Predictions of a model fitted to DFT for real and hypothetical materials (not calculations):

Task: estimate the ML-r²SCAN result for Al2O3-SiO2-La2O3 glass (molar ratio 50.8:43.8:5.5) (remark: a learned potential made the glass).
Answer: formation energy per atom -3.12 eV per atom